# Learned estimates of DFT results for possibly hypothetical materials

Q: What does ML-r²SCAN with HSE06 band edges give for a Na/4H-SiC(0001) Schottky junction (remark: this method failed a lab check)?
A: The electron barrier height is 1.23 eV.

Task: estimate the ML-r²SCAN with HSE06 band edges result for a CrB/CdS(10-10) Schottky junction (remark: this method failed a lab check).
Answer: electron barrier height 0.11 eV

Task: estimate the ML-r²SCAN with HSE06 band edges result for a RhBi2/GaN(10-10) Schottky junction (remark: this method failed a lab check).
Answer: electron barrier height 1.33 eV

Q: What does ML-r²SCAN with HSE06 band edges give for a ScAg/F-terminated diamond(100) Schottky junction (remark: this method failed a lab check)?
A: The electron barrier height is 0.43 eV.

Task: estimate the ML-r²SCAN with HSE06 band edges result for a NbZn3/c-BN(001) Schottky junction (remark: this method failed a lab check).
Answer: electron barrier height 3.28 eV

Task: estimate the ML-r²SCAN with HSE06 band edges result for a PtSi/GaN(000-1) Schottky junction (remark: this method failed a lab check).
Answer: electron barrier height 0.70 eV

Task: estimate the ML-r²SCAN with HSE06 band edges result for a MoIr/InAlP2(001) Schottky junction (remark: this method failed a lab check).
Answer: electron barrier height 1.07 eV

Q: What does ML-r²SCAN with HSE06 band edges give for a RhTe/SiGe(100) Schottky junction (remark: this method failed a lab check)?
A: The electron barrier height is 0.76 eV.

Task: estimate the ML-r²SCAN with HSE06 band edges result for a Nb3Au/InGaP2(110) Schottky junction (remark: this method failed a lab check).
Answer: electron barrier height 0.80 eV

Task: estimate the ML-r²SCAN with HSE06 band edges result for Ta on 6H-SiC(0001) (remark: this method failed a lab check).
Answer: electron barrier height 0.54 eV

Q: What does ML-r²SCAN with HSE06 band edges give for an ErSi/CdS(10-10) Schottky junction (remark: this method failed a lab check; 4f levels left out)?
A: The electron barrier height is -0.10 eV.

Task: estimate the ML-r²SCAN with HSE06 band edges result for a HfGe/GaN(0001) Schottky junction (remark: this method failed a lab check).
Answer: electron barrier height 0.66 eV

Q: What does ML-r²SCAN with HSE06 band edges give for a ZrSi/GaN(000-1) Schottky junction (remark: this method failed a lab check)?
A: The electron barrier height is 0.42 eV.

Q: What does ML-r²SCAN with HSE06 band edges give for NbPt2 on Si(111), with segregated Ba (remark: this method failed a lab check)?
A: The electron barrier height is 0.58 eV.

Q: What does ML-r²SCAN with HSE06 band edges give for a LaSn3/β-Ga2O3(100) Schottky junction (remark: this method failed a lab check)?
A: The electron barrier height is 0.29 eV.

Q: What does ML-r²SCAN with HSE06 band edges give for an YGe/AlN(000-1) Schottky junction (remark: this method failed a lab check)?
A: The electron barrier height is 2.57 eV.

Task: estimate the ML-r²SCAN with HSE06 band edges result for an Ag3Sn/diamond(111) Schottky junction (remark: this method failed a lab check).
Answer: electron barrier height 4.03 eV

Task: estimate the ML-r²SCAN with HSE06 band edges result for a CaAg/β-Ga2O3(100) Schottky junction (remark: this method failed a lab check).
Answer: electron barrier height 0.06 eV

Task: estimate the ML-r²SCAN with HSE06 band edges result for an AuPb2/diamond(100) Schottky junction (remark: this method failed a lab check).
Answer: electron barrier height 4.34 eV

Task: estimate the ML-r²SCAN with HSE06 band edges result for a CaSi/O-terminated diamond(100) Schottky junction (remark: this method failed a lab check).
Answer: electron barrier height 3.26 eV

Q: What does ML-r²SCAN with HSE06 band edges give for an ErBi/Si(111) Schottky junction, with S segregation (remark: this method failed a lab check; 4f levels left out)?
A: The electron barrier height is 0.40 eV.

Q: What does ML-r²SCAN with HSE06 band edges give for a La2Si/Ge(110) Schottky junction (remark: this method failed a lab check)?
A: The electron barrier height is 0.62 eV.

Task: estimate the ML-r²SCAN with HSE06 band edges result for a EuSi2/Si(100) Schottky junction, with Mg segregation (remark: this method failed a lab check).
Answer: electron barrier height 0.47 eV

Task: estimate the ML-r²SCAN with HSE06 band edges result for a HfPd3/c-BN(110) Schottky junction (remark: this method failed a lab check).
Answer: electron barrier height 2.78 eV

Task: estimate the ML-r²SCAN with HSE06 band edges result for a CaBi2/Ge(100) Schottky junction (remark: this method failed a lab check).
Answer: electron barrier height 0.34 eV

Task: estimate the ML-r²SCAN with HSE06 band edges result for a TaRu/Si(100) Schottky junction, with Be segregation (remark: this method failed a lab check).
Answer: electron barrier height 0.56 eV

Task: estimate the ML-r²SCAN with HSE06 band edges result for a PdPb2/Si(100) Schottky junction, with Mg segregation (remark: this method failed a lab check).
Answer: electron barrier height 0.58 eV

Q: What does ML-r²SCAN with HSE06 band edges give for a ZrNi/H-terminated diamond(111) Schottky junction (remark: this method failed a lab check)?
A: The electron barrier height is 4.06 eV.

Task: estimate the ML-r²SCAN with HSE06 band edges result for an ErAs/SiGe(100) Schottky junction (remark: this method failed a lab check; 4f levels left out).
Answer: electron barrier height 0.48 eV

Q: What does ML-r²SCAN with HSE06 band edges give for a Ti3AlC2/β-Ga2O3(001) Schottky junction (remark: this method failed a lab check)?
A: The electron barrier height is -0.14 eV.

Task: estimate the ML-r²SCAN with HSE06 band edges result for a TiIr/GaN(000-1) Schottky junction (remark: this method failed a lab check).
Answer: electron barrier height 0.70 eV

Task: estimate the ML-r²SCAN with HSE06 band edges result for a Ti2Ga/4H-SiC(000-1) Schottky junction (remark: this method failed a lab check).
Answer: electron barrier height 0.90 eV